# A fitted model's guesses for real and hypothetical materials

compound  symmetry  functional  plasma frequency [eV]
orthorhombic Au9Ir27In4Mg8  Fmmm  ML-r2SCAN meta-GGA  3.11
hexagonal Rh6NaB4  P6/mmm  ML-r2SCAN meta-GGA  4.46
Ni9ZnSi2  R32  ML-r2SCAN meta-GGA  2.86
MnRhGeO6  P-31c  ML-r²SCAN+U  1.24
orthorhombic Hf3YN4  Cmmm  ML-r2SCAN meta-GGA  7.17
monoclinic Sc3Rh2Si5  C2  ML-r2SCAN meta-GGA  2.21
tetragonal GaRh4Ca2As3  P-4m2  ML-r2SCAN meta-GGA  3.64
VNi4Zr3  I4/mmm  ML-r2SCAN meta-GGA  3.10